Estimated by a model fitted to DFT

* tetragonal MoO₂(001)/tetragonal K₂UO₄(001): ML-r²SCAN+rVV10 (remark: this method failed a lab check: work of separation) work per unit area to separate the interface into two free surfaces 0.76 J m⁻²
* C2/c CaAl4O7(100) on P-3m1 La2O3(0001): ML-r²SCAN+rVV10 work per unit area to separate the interface into two free surfaces 1.35 J m⁻²
* interface between Al₃Sc(111) and LiGaO₂(100): ML-r²SCAN+rVV10 (remark: this method failed a lab check: a work of adhesion's change between two substrates) reversible work per unit area to separate the interface into two free surfaces 2.36 J m⁻²
* Na(110) on PdSi(011) (MnP structure): ML-r²SCAN+rVV10 (remark: this method has passed no lab check, and failed one on pairs that react) reversible work per unit area to separate the interface into two free surfaces 1.57 J m⁻²